Output of a DFT surrogate for known or invented materials (not calculations):

We ran ML-r2SCAN+rVV10 on C2/c Y2GeO5(10-1) on F-43m GaP(110) (remark: this method failed a lab check) and found that its interface separation energy is 0.94 J m-2.

We ran ML-r2SCAN+rVV10 on TlI(010) (Cmcm) grown on Cu(100) (Fm$\bar{3}$m), coincidence cell 3 (remark: this method failed a lab check) and found that its interface separation energy is 0.87 J m-2.

When InTe(100) (Fm$\bar{3}$m) grown on RbBr(100) (Fm$\bar{3}$m), coincidence cell 2 is calculated with ML-r2SCAN+rVV10 (remark: this method failed a lab check), the interface separation energy is 0.24 J m-2.

When F-43m CdSe(110) on Pnma Sr2Si(100) is calculated with ML-r2SCAN+rVV10 (remark: this method failed a lab check), the interface separation energy is 1.37 J m-2.

We ran ML-r2SCAN+rVV10 on ZnS(110) (F$\bar{4}$3m) grown on Te(10$\bar{1}$0) (P3$_{1}$21) (remark: this method failed a lab check) and found that its interface separation energy is 0.25 J m-2.

We ran ML-r2SCAN+rVV10 on V$_{3}$B$_{4}$(001) (Immm) grown on Zr$_{3}$GeO$_{8}$(001) (I$\bar{4}$2m) (remark: this method failed a lab check) and found that its interface separation energy is 3.02 J m-2.

When P31c Si3N4(10-10) on P4/nmm AgLaOS(001) is calculated with ML-r2SCAN+rVV10 (remark: this method failed a lab check), the interface separation energy is 1.73 J m-2.

When HfSi(001) (Pnma) grown on BaZnO$_{2}$(10$\bar{1}$0) (P3$_{1}$21) is calculated with ML-r2SCAN+rVV10 (remark: this method failed a lab check), the interface separation energy is 2.23 J m-2.

We ran ML-r2SCAN+rVV10 on Ti$_{3}$InN(100) (Pm$\bar{3}$m) grown on CoF$_{2}$(100) (P4$_{2}$/mnm), coincidence cell 2 (remark: this method failed a lab check) and found that its interface separation energy is 2.27 J m-2.

We ran ML-r2SCAN+rVV10 on Ag$_{2}$O(100) (Pn$\bar{3}$m) grown on V$_{5}$Si$_{3}$(101) (I4/mcm) (remark: this method failed a lab check) and found that its interface separation energy is 4.35 J m-2.

When LaOF(001) (P4/nmm) grown on SrSiN$_{2}$(010) (Cmce) is calculated with ML-r2SCAN+rVV10 (remark: this method failed a lab check), the interface separation energy is 0.74 J m-2.

We ran ML-r2SCAN+rVV10 on CdZnTe$_{2}$(001) (P$\bar{4}$m2) [zincblende (100)] grown on AlSb(110) (F$\bar{4}$3m) (remark: this method failed a lab check) and found that its interface separation energy is 0.55 J m-2.